None of the values below was calculated or measured; each is a machine-learned estimate of what the named method would yield. Some random noise has been added.

Our ML-r2SCAN estimate of the energy of segregation (dopant at the optimal interface site minus dopant in the semiconductor) for the Cr interstitial placed at the Dy2O3-on-SiGe(001) interface (remark: an idealized interface; a learned potential made the glass) is -2.58 eV.
Note that the ML-r2SCAN segregation energy (dopant energy at the best interface site minus that inside the semiconductor) for the Cu_i defect located at the Ge(110)/Hf5Si3 boundary (remark: an idealized interface) is about -1.6 eV.
For a single Te atom replacing Si at the interface of Si(001) with an overlayer of WNi4 (remark: an idealized interface), the segregation energy (best interface site versus semiconductor bulk, negative values favour pile-up) expected from ML-r2SCAN is about -2.2 eV.
The best-site segregation energy (interface minus semiconductor interior) that ML-r2SCAN assigns to one Al atom in an interstitial position at the Zr/Ge(001) interface (remark: an idealized interface) is -3.2 eV.
The predicted minimum segregation energy (interface minus semiconductor interior, at the most favourable site) for the ScGe/Si(001) interface with a single Cl interstitial (remark: an idealized interface), using ML-r2SCAN, is about -4.6 eV.
The predicted segregation energy (energy change on moving the dopant from inside the semiconductor to its most stable interface site) for interstitial Li at the interface between Lu3Si5 and Ge(110) (remark: an idealized interface), using ML-r2SCAN, is -0.61 eV.
Question: For an interstitial Pd atom at the junction of Zr5Ge3 (Mn5Si3 type) and Si(110) (remark: an idealized interface), what is the segregation energy per dopant atom in ML-r2SCAN? Answer: -1.9 eV.
As for substitutional C at the interface of TaC (rock salt) on SiGe(110) (remark: an idealized interface), the dopant segregation energy (best interface site relative to the semiconductor interior, negative if the interface is preferred) with ML-r2SCAN comes out at -1.55 eV.
For a system consisting of interstitial F at the interface of WP2 on Si(111) (remark: an idealized interface), the ML-r2SCAN interfacial segregation energy is -1.53 eV.
Method: ML-r2SCAN; property: dopant segregation energy (best interface site relative to the semiconductor interior, negative if the interface is preferred); structure: one H atom in an interstitial position at the interface that Si(001) forms with Er (remark: an idealized interface); value: about -2.3 eV.
